Rough figures, taken from calculations and perturbed at random

1. monoclinic HfO2 (P21/c), Ba on Hf's site next to Y on Hf's site: approximate HSE06 (remark: Ba_Hf–Y_Hf(0) has rearranged away from the named sites; the host may rearrange around Ba_Hf–Y_Hf(0); the host may rearrange around Ba_Hf(+1); a lower state of Ba_Hf(+1) may be missing) binding energy (positive if they attract) (Ba_Hf(+1) + Y_Hf(-1) → Ba_Hf–Y_Hf(0)) 0.35 eV
2. wurtzite GaN (P63mc, hexagonal), vacant Ga site complexed with N-site As: approximate HSE06 (remark: As_N–v_Ga(0) can rearrange into a lower defect; As_N–v_Ga can rearrange into a lower defect) binding energy (positive if they attract) (between neutral defects) 3.74 eV
3. 4H-SiC, Si-site Ge complexed with C-site F: approximate HSE06 binding energy (positive if they attract) (F_C(0) + Ge_Si(0) → F_C–Ge_Si(0)) 0.29 eV
4. monoclinic ZrO2 (P21/c), Ga on Zr's site next to Hf on Zr's site: approximate HSE06 (remark: the host may rearrange around Ga_Zr–Hf_Zr(+1); the host may rearrange around Ga_Zr(+1)) binding energy (positive if they attract) (Ga_Zr(+1) + Hf_Zr(0) → Ga_Zr–Hf_Zr(+1)) -0.38 eV
5. beta-Ga2O3 (C2/m, monoclinic), O-site S complexed with Ga-site Mg: approximate HSE06 binding energy (positive if they attract) (Mg_Ga(-1) + S_O(0) → Mg_Ga–S_O(-1)) -0.16 eV
6. bixbyite In2O3 (Ia-3), Zn on In's site next to a vacancy of In: approximate HSE06 (remark: Zn_In–v_In(-4) may not be converged) binding energy (positive if they attract) (Zn_In(-1) + v_In(-3) → Zn_In–v_In(-4)) -0.9 eV
7. wurtzite AlN, Al-site Sc complexed with Al-site B: approximate HSE06 binding energy (positive if they attract) (B_Al(+1) + Sc_Al(0) → B_Al–Sc_Al(+1)) -0.03 eV
8. low quartz (SiO2), O-site N complexed with O-site N: approximate HSE06 (remark: the host may rearrange around N_O–N_O(+3); N_O–N_O(+3) may not be converged) binding energy (positive if they attract) (N_O(+1) + N_O(+1) + h⁺ → N_O–N_O(+3)) 2.64 eV